Compound	Symmetry	System	Method	Remark	Formation energy of the defect with the Fermi level at mid-gap, under growth conditions that favour it [eV]
As$_8$S$_9$	P2/c, monoclinic	substitutional N impurity at the S site	an ML model of the study of a defect (r2SCAN+rVV10, against HSE06's band edges)	further charges may be stable	2.42